{"compound": "Cs3ScBr6", "space_group": "P2/c", "method": "ML-r2SCAN+rVV10 shifted to the HSE06 gap", "Abbe number": 29.3}
{"compound": "LiSBr3", "space_group": "P21/m", "method": "ML-r2SCAN+rVV10 shifted to the HSE06 gap", "Abbe number": 6.6}
{"compound": "Zn3Sb2P4", "space_group": "P21/c", "method": "ML-r2SCAN shifted to the HSE06 gap", "Abbe number": 7.3}
{"compound": "Zn2CoVO6", "space_group": "C2/m", "method": "ML-r2SCAN+U shifted to the HSE06 gap", "Abbe number": 9.8}